Task: estimate the ML-RPBE result for the (115) surface of YTaCo2 (P4/mmm).
Answer: H adsorption energy (RPBE) -0.77 eV

Task: estimate the ML model of the study of adsorption in HSE06 (starting from r2SCAN's structures) result for the (113) surface of TiFeCo2 (P4/mmm).
Answer: HSE06 adsorption energy of H -0.89 eV